crystal, symmetry, case, functional, mean in-plane tensile surface stress [N/m]
BaY2SnSe6, Ima2, (010) surface, ML-r²SCAN, 0.4
(110)-oriented cubic Cu3Ca surface, Pm-3m, -, ML-r²SCAN, 1.3